Surrogate-model predictions

Compound  Functional  Remark  Work of separation [J/m²]
tetragonal La2Pd2O5(100) covered by orthorhombic BaSiO3(001)  estimated r2SCAN+rVV10  -  0.9
C15 NdPt2(100) covered by fcc Pt(111)  estimated r2SCAN+rVV10  -  3.9
P-3m1 Ta2C(01-11) on Fm-3m Al(110)  estimated r2SCAN+rVV10  -  3.1
wurtzite-derived Mg2PN3(100) covered by hexagonal Sm(0001)  estimated r2SCAN+rVV10  this method failed a lab check: work of separation  1.5